Estimates, from a fitted model

# ML-estimated band gap [eV]; ML-estimated highest phonon frequency [cm⁻¹]; ML-estimated energy of formation [eV/atom]
CaSm2MnO6 2.17 658 -3.22
In2AgAsSe2 (space group I-4m2) 0.76 231 -0.41
Sr3Mo0.12W1.88S7 1.05 448 -1.51
Ag3CsTe5Y2 1.31 178 -1.01
BeS0.8Se0.2O4H2 6.20 2806 -1.69
MgSb2Se6 1.07 278 -0.45
MnCu2O4 1.18 678 -1.24
FePO3 3.26 1118 -2.12
TmCd3P3 1.08 297 -0.60
Cs2SnI4.98Cl1.02 1.49 216 -1.18
H42N40 5.58 3259 0.14
Cu1.93Zn0.196Mg0.784Si1.03Se4 2.41 435 -0.64
Ag2Nd2O10Ti3 3.00 810 -2.92
Y0.98In1.02O3 3.71 624 -2.92
Tl6Co2Ge3B12C13 1.18 1342 0.17
YbNb2BiO8 3.69 866 -2.84
Na0.75Li1.25SeWO6 4.31 990 -1.88
MgGeAs2 1.49 313 -0.34
Rb3Ag9(SbS4)4 1.98 377 -0.39
Yb0.3Se0.7 0.82 210 -1.46
Sr0.54Ca0.46WO3 0.57 781 -2.64
Na0.8Li0.2Y0.0076NbO3 3.54 883 -2.72
Na3PO4 (trisodium phosphate) 6.14 1090 -2.51
ZnWN2 1.29 784 -0.47